Formula  Space group  System  Theory  Remark  Result
ε-Fe5Al8(310) surface  -  -  ML-r2SCAN meta-GGA  -  surface energy per unit area 1.70 J/m²
SrSnO3 (010) grown on KInTe2 (211)  -  -  ML-r2SCAN+rVV10 with HSE06 band edges  -  hole barrier from SrSnO3 into KInTe2 -2.22 eV
Tb3WO6(LaO3)  #5  (100) facet, from the bulk band edges  ML-HSE06 hybrid DFT  4f levels left out  ionisation energy 5.91 eV
interface between Ir (001) and LaPO4 (001)  -  -  ML-r2SCAN+rVV10  this method failed a lab check  ideal work of separation (W_sep) 1.07 J/m²
Y2SbO2  #139  -  ML-r2SCAN meta-GGA  -  bulk modulus 78 GPa
amorphous Si58Y42 oxide  -  -  ML-r2SCAN+rVV10  a learned potential made the glass  mass density (ρ) 3.66 g/cc
Y2Mo2O9  P21/c  Y on Mo's site  ML-HSE06 hybrid DFT  further charges may be stable  charge-state transition level (-1/0) referenced to the VBM 1.99 eV
Sr4TlSbO7  #160  -  ML-r2SCAN, quasi-harmonic to first order  -  r2SCAN-calculated average linear thermal expansivity at room temperature 11.8 ppm/K
Sr2Nb2O7  #63  -  ML-HSE06 hybrid DFT  without LO-TO splitting  top zone-centre optical mode 888 1/cm
SrCa2SnS4  #6  -  ML-r2SCAN meta-GGA  -  enthalpy of formation -1.92 eV atom⁻¹
AgV(WO4)2(10-11) surface  #148  from the bulk band edges  ML-r2SCAN+U  -  ionisation energy 6.35 eV
C2H10N2O6V2Zn2  #14  -  ML-r2SCAN+rVV10  -  hole eff. mass 10.6 m_e
CaAl2Ge2O8  #1  -  ML-r2SCAN meta-GGA  -  optical dielectric constant 2.70
BaAu3Ga(110) surface  #139  -  ML-r2SCAN meta-GGA  -  energy of adsorption of CO (r²SCAN meta-GGA) -0.53 eV
Sr2MgAu2  #12  -  ML-r2SCAN meta-GGA  -  bulk modulus 40.2 GPa
RbNbO4(100) surface  #113  -  ML-r2SCAN+rVV10  -  ionisation energy 5.24 eV
MgGaSnP3(0001) surface  #156  -  ML-r2SCAN meta-GGA  -  surface energy per unit area 0.76 J/m²
CdTe0.875S0.125/MgTe interface, (001) orientation, at the in-plane lattice constant of CdTe  -  -  ML-HSE06+SOC  this method failed a lab check  hole barrier from CdS0.125Te0.875 into MgTe 0.62 eV
Ba4Ga6As12Te  I-43m  -  ML-HSE06 hybrid DFT  -  predicted Eg 0.86 eV
ThCoB3  #127  -  ML-r2SCAN meta-GGA  -  room-temperature resistivity 31.4 μΩ cm
a-SiO2/a-HfO2 (oxide layer: 75% Mg + 25% Mo)  -  -  ML-r2SCAN meta-GGA  a learned potential made the glass; this method failed a lab check; the HfO2 is largely crystalline  Vt shift -0.279 V
amorphous Si19.8Sc11.5Y2.5Al2.2O64  -  -  an ML model of a learned potential  -  mass density (ρ) 2.91 g/cc
C13H7N3Se  P21  (10-1) surface  ML-r2SCAN meta-GGA  -  ionisation energy 5.19 eV
AuGa on InAlP2(001)  -  -  ML-r2SCAN with HSE06 band edges  this method failed a lab check  ΦBn 1.26 eV
Sc3I2  P43212  -  ML-r2SCAN meta-GGA  -  plasma frequency 1.12 eV
Ba8Ir2Ag  C2/m  -  ML-r2SCAN meta-GGA  -  predicted Eg 0.00 eV
amorphous As20Se77S3  -  -  ML-r2SCAN meta-GGA  a learned potential made the glass  ε(0) 9.4
Pt4Cu3  #194  neutral Vac(Cu), μ_Cu at the Cu-rich limit  ML-r2SCAN meta-GGA  -  E_f 1.11 eV
Ba3Rh3In  Cmcm  -  ML-r2SCAN meta-GGA  -  plasma frequency 2.32 eV
Fe2W3O12  #60  Fe(W)  ML-HSE06 hybrid DFT  further charges may be stable  charge-state transition level (-1/0) referenced to the VBM 1.54 eV
Rb3In3Si4C2O18  #1  -  ML-r2SCANh  without LO-TO splitting  top zone-centre optical mode 1517 1/cm
K3OAt  #221  -  ML-HSE06 hybrid DFT  -  predicted Eg 1.96 eV